compound & symmetry & system & method & result \\
\hline
Cu2ZnGeTe3S & Cm & (111) surface & an ML model of the study of adsorption in HSE06 (starting from r²SCAN's structures) & HSE06 ΔE$_{ads}$(O) 1.4 eV \\
CuGeO3 & R-3 & (14-50) surface & ML-RPBE & O adsorption energy (RPBE) 3.1 eV \\
TlTi$_{4}$Se$_{5}$S$_{3}$ & Cm & (0 0 1) surface & an ML model of the study of adsorption in HSE06+D4 (starting from r²SCAN's structures) & CO adsorption energy (HSE06+D4) -0.3 eV \\
Mn7AlN2 & P4/mmm & (001) surface & ML-DFT-r2SCAN & E$_{ad}$ of H using r²SCAN -0.2 eV \\
W-Ga compound W$_{2}$Ga$_{3}$ & C2/m & (1 0 0) surface & ML-DFT-r2SCAN & r2SCAN-calculated adsorption energy E$_{ads}$ for OH -0.4 eV \\
iridium selenide (Ir$_{5}$Se) & C2/m & (1 1 1) surface & ML-DFT-r2SCAN & E$_{ad}$ of H using r²SCAN -0.6 eV \\
Th3CSb2 & P-3m1 & (01-12) surface & an ML model of the study of adsorption in HSE06 (starting from r²SCAN+rVV10's structures) & HSE06 ΔE$_{ads}$(S) -2.7 eV \\
Cu-Pd compound Cu$_{5}$Pd$_{3}$ & Cmmm & (1 1 0) surface & ML-BEEF-vdW, on RPBE's structures & ΔE$_{ads}$ of S* (DFT, BEEF-vdW) -1.3 eV \\
LiBiSiS4 & I-4 & (001) surface & ML-DFT-r2SCAN & r2SCAN-calculated adsorption energy E$_{ads}$ for CO -0.4 eV \\
molybdenum manganese boride (Mo$_{7}$MnB$_{16}$) & Pmma & (2 1 2) surface & ML-DFT-r2SCAN & r2SCAN-calculated adsorption energy E$_{ads}$ for OH -1.1 eV \\
yttrium cobalt telluride (Y$_{12}$Co$_{5}$Te) & Immm & (0 0 1) surface & ML-RPBE & N adsorption energy (RPBE) -2.3 eV \\
Ti2AgCu2 & P4/nmm & (110) surface & ML-RPBE & H adsorption energy (RPBE) -0.8 eV \\